Crystal  Space group  System  Theory  Median lifetime (heat carriers) [ps]
Cs2Te3 (cesium telluride)  Cmc2_1, no. 36  T/K = 300  ML-r2SCAN+rVV10  8.4
CsK2Mn3(P2O7)2Cl  P2/c  at 300 K  ML-r2SCAN+U  3.80
Mg32CrV7O40 (magnesium chromium vanadium oxide)  P2/m, no. 10  T/K = 300  ML-r2SCAN meta-GGA  17.6
MnCaOSe  Cmc2_1, no. 36  T/K = 300  ML-r2SCAN meta-GGA  9.3
ZnCuAgSiTe4  I-4, no. 82  T/K = 300  ML-r2SCAN+rVV10  38.8
ZnCaAs2O7  P2_1/c, no. 14  T/K = 300  ML-r2SCAN meta-GGA  6.1
Be4Zn3Cu2O9 (beryllium zinc copper oxide)  I-4m2, no. 119  T/K = 300  ML-r2SCAN meta-GGA  9.0
ZnIn2GeO6  R3  at 300 K  ML-r2SCAN meta-GGA  16.9
EuBrF  P4/nmm, no. 129  T/K = 300  ML-r2SCAN meta-GGA  5.8
PbGa2O4  Ama2  at 300 K  ML-r2SCAN meta-GGA  2.64
La7BiO12 (lanthanum bismuth oxide)  Amm2, no. 38  T/K = 300  ML-r2SCAN meta-GGA  10.0
K2SrSe2 (potassium strontium selenide)  Ibam, no. 72  T/K = 300  ML-r2SCAN+rVV10  4.6
Nb2Pd2AlSb (niobium palladium aluminum antimonide)  I-42d, no. 122  T/K = 300  ML-r2SCAN meta-GGA  29.7
Sn3MnCa3GeTe8  C2/c, no. 15  T/K = 300  ML-r2SCAN+rVV10  4.7
half-Heusler MgLiAs  -  T/K = 300  ML-r2SCAN+rVV10  13.0
α-ZrNBr  -  T/K = 300  ML-r2SCAN+rVV10  6.6
Pb2Fe3CrO8 (lead iron chromium oxide)  R-3m, no. 166  T/K = 300  ML-r2SCAN+U  13.9
SrCaSi (strontium calcium silicide)  Pnma, no. 62  T/K = 300  ML-r2SCAN meta-GGA  10.3
MgSi2Se5  Cmcm, no. 63  T/K = 300  ML-r2SCAN+rVV10  11.9
Na3Co(PO4)2  C2/c  at 300 K  ML-r2SCAN+U  2.29
CoSnTa2O8 (cobalt tin tantalum oxide)  Cmmm, no. 65  T/K = 300  ML-r2SCAN+U  9.3
In2Ag2Se3S  C2, no. 5  T/K = 300  ML-r2SCAN+rVV10  3.65
Mg2Sc2Se5 (magnesium scandium selenide)  P321, no. 150  T/K = 300  ML-r2SCAN+rVV10  11.0
KSrTaSe4 (potassium strontium tantalum selenide)  P2_1/m, no. 11  T/K = 300  ML-r2SCAN+rVV10  3.74